Machine-learning estimates, not calculations

ML-estimated r2SCAN+rVV10 run on trigonal Nd₂O₃(01-11) covered by tetragonal Bi₂O₂Te(112) finished: work of separation = 0.9 J/m2
ML-estimated r2SCAN+rVV10 run on Al(001) on NiSi(011) (MnP structure) (remark: this method has passed no lab check, and failed one on pairs that react) finished: work of separation = 2.4 J/m2
ML-estimated r2SCAN+rVV10 run on I4/mcm Nb5Si3(100) on R-3c Fe2O3(10-11) (remark: this method failed a lab check: work of separation) finished: work of separation = 3.5 J/m2
ML-estimated r2SCAN+rVV10 run on cubic TbHg(110) covered by hexagonal Cd(10-11) finished: work of separation = 1.7 J/m2